Surrogate-model predictions for real and hypothetical materials.

ML-DFT-r2SCAN gives 74.7SiO2·20TiO2·5.3Sc2O3 glass (remark: a learned potential made the glass) a formation energy of -3.01 eV/atom. ML-r²SCAN+rVV10 gives orthorhombic GaGd3O(100) (space group Pnma) a surface energy of 1.24 J/m². ML-r²SCAN+rVV10 gives monoclinic BiAl5P4 (space group Cm) a predicted band gap of 0.68 eV. ML-DFT-HSE06 gives the (101) surface of SiCuP (space group P21) (from the bulk band edges) an ionization potential of 5.31 eV. ML-DFT-HSE06 predicts that Gd2Th5O12 (space group C2) has a predicted band gap of 1.09 eV. ML-DFT-r2SCAN gives Sr on InAs(001) an interface energy of -3.13 J/m². ML-r²SCAN+rVV10 gives non-crystalline AlTiSiBaOxNy (Al:Ti:Si:Ba = 71:11:9:9, O:N = 65:35) (remark: a learned potential made the glass) a Young's modulus of 144 GPa. ML-r²SCAN+rVV10 gives amorphous Si68Co21Nb11 oxynitride with 50% N (remark: a learned potential made the glass) a formation energy of -1.78 eV/atom. ML-DFT-r2SCAN predicts that a neutral O-site vacancy in orthorhombic Ru2HfTlO7 (space group Imma) (O-rich limit) has a formation energy of 1.63 eV. ML-r²SCAN and r²SCAN+rVV10 gives monoclinic C3H10HgI3N (space group P2_1/c) an electronic permittivity of 3.60. ML-DFT-r2SCAN predicts that V3Re on amorphous ZrO2 (remark: a learned potential made the glass; this method failed a lab check) has an effective work function of 3.97 eV. ML-DFT-r2SCAN gives orthorhombic ZrCuCsS3(010) (space group Cmcm) an ionization potential of 1.52 eV.